BaGe2 in P4332, #212, point defect K(Ba) by ML-r²SCAN (remark: further charges may be stable) -> ε(−/0) − Ev 0.00 eV
InGaO3 in P63/mmc, #194, point defect C(O) by ML-r²SCAN with HSE06 band edges (remark: further charges may be stable) -> ε(−/0) − Ev 2.81 eV
Mg11Ga14S32 in C2, #5, point defect N(S) by ML-HSE (remark: further charges may be stable) -> ε(−/0) − Ev 0.85 eV
LiMgSi3As5 in Pna21, #33, point defect v(As) by ML-HSE (remark: further charges may be stable) -> ε(−/0) − Ev 0.82 eV
Sb3AsSe5S in P3m1, #156, point defect v(Se) by ML-HSE (remark: further charges may be stable) -> ε(−/0) − Ev 0.62 eV
Mn8SnGeSe4 in P42/m, #84, point defect v(Mn) by ML-r²SCAN+rVV10 with HSE06 band edges (remark: further charges may be stable) -> ε(−/0) − Ev 0.75 eV
CuHgAlTe3 in Cm, #8, point defect v(Cu) by ML-r²SCAN+rVV10 with HSE06 band edges (remark: further charges may be stable) -> ε(−/0) − Ev 0.02 eV
Ag3PTe4 in I-42m, #121, point defect Se(Te) by ML-r²SCAN with HSE06 band edges (remark: further charges may be stable) -> ε(−/0) − Ev 0.74 eV
Sr2GaGeN in P21/m, Zn on Ge's site by ML-r²SCAN with HSE06 band edges (remark: further charges may be stable) -> ε(−/0) − Ev 0.34 eV
K6OCl4 in R-3c, #167, point defect v(O) by ML-HSE (remark: further charges may be stable) -> ε(−/0) − Ev 3.76 eV
SiO2 in C2/c, #15, point defect v(O) by ML-HSE (remark: further charges may be stable) -> ε(−/0) − Ev 7.28 eV
BeAlSbTe in R3m, Mn on Al's site by ML-HSE (remark: further charges may be stable) -> ε(−/0) − Ev 0.16 eV
WSeS in P-6m2, #187, point defect Nb(W) by ML-r²SCAN+rVV10 with HSE06 band edges (remark: further charges may be stable) -> ε(−/0) − Ev 0.08 eV
ZnSnS3 in Pnma, #62, point defect Zn(Sn) by ML-HSE (remark: further charges may be stable) -> ε(−/0) − Ev 0.81 eV
CaYAgSe3 in C2/m, #12, point defect v(Ca) by ML-HSE (remark: further charges may be stable) -> ε(−/0) − Ev 0.00 eV
Cu2HgSiS4 in Pmn21, #31, point defect N(S) by ML-DD-RSH-CAM (remark: further charges may be stable) -> ε(−/0) − Ev 1.28 eV
HoCoO3 in C2/c, N on O's site by ML-r²SCAN with HSE06 band edges (remark: further charges may be stable; 4f levels left out) -> ε(−/0) − Ev 2.04 eV
Be2SnSiAs4 in I-4, #82, point defect Li(Be) by ML-r²SCAN with HSE06 band edges (remark: further charges may be stable) -> ε(−/0) − Ev 0.03 eV
y-Y2Si2O7, point defect Mg(Y) by ML-DD-RSH-CAM (remark: further charges may be stable) -> ε(−/0) − Ev 2.50 eV
Al4Ge4P3N in P3m1, #156, point defect v(Ge) by ML-DD-RSH-CAM (remark: further charges may be stable) -> ε(−/0) − Ev 0.42 eV
LaBi6SbS12 in P21/m, Sb vacancy by ML-r²SCAN with HSE06 band edges (remark: further charges may be stable) -> ε(−/0) − Ev 0.52 eV
BaNa3Ta2AlS13 in Pnma, Li on Al's site by ML-r²SCAN with HSE06 band edges (remark: further charges may be stable) -> ε(−/0) − Ev 0.80 eV
Cu2Ga2SeS3 in C2, #5, point defect Mg(Ga) by ML-r²SCAN with HSE06 band edges (remark: further charges may be stable) -> ε(−/0) − Ev 0.05 eV
SrIn2S4 in Fddd, N on S's site by ML-r²SCAN+rVV10 with HSE06 band edges (remark: further charges may be stable) -> ε(−/0) − Ev 1.23 eV